Estimated by a model fitted to DFT

With ML-estimated r2SCAN+rVV10, we obtain for P63/mmc BN(0001) on F-43m InP(111)B a work of separation of 0.27 J/m².

With ML-estimated r2SCAN+rVV10, we obtain for the AlTaO4(010) (Pbcn)/SrSi6N8(100) (Imm2) interface a work of separation of 3.09 J/m².

With ML-estimated r2SCAN+rVV10, we obtain for the ZrSiSe(001) (P4/nmm)/Ni3N(11-21) (P6322) interface a work of separation of 1.25 J/m².

With ML-estimated r2SCAN+rVV10, we obtain for the YPt2(110) (Fd-3m)/Mo2GaC(0001) (P63/mmc) interface a work of separation of 4.14 J/m².

With ML-estimated r2SCAN+rVV10, we obtain for R-3m Ba3Nb2O8(0001) on P4/nmm AcOBr(001) a work of separation of 0.15 J/m².

With ML-estimated r2SCAN+rVV10, we obtain for the YIr2(111) (Fd-3m)/Cu(100) (Fm-3m) interface a work of separation of 3.11 J/m².

With ML-estimated r2SCAN+rVV10, we obtain for P63/mmc Ru(0001) on P63/mmc BN(0001) (remark: this method failed a lab check: work of separation) a work of separation of 0.45 J/m².

Calculations on the NaYS2(10-11) (R-3m)/TiS2(0001) (P-3m1) interface with ML-estimated r2SCAN+rVV10 yield a work of separation of 0.28 J/m².

Calculations on the Y2C(0001) (R-3m)/In4Sn3O12(01-1) (P-1) interface with ML-estimated r2SCAN+rVV10 (remark: this method failed a lab check: work of separation) yield a work of separation of 4.23 J/m².

With ML-estimated r2SCAN+rVV10, we obtain for the RbAlF4(001) (P4/mbm)/Ge4As2Te7(0001) (R-3m) interface a work of separation of 0.16 J/m².

Calculations on the BaNiF6(11-20) (R-3m)/LuNbO4(110) (C2/c) interface with ML-estimated r2SCAN+rVV10 yield a work of separation of 0.86 J/m².

Calculations on the ZrMo2(110) (Fd-3m)/CoGe2(201) (Cmce) interface with ML-estimated r2SCAN+rVV10 yield a work of separation of 3.88 J/m².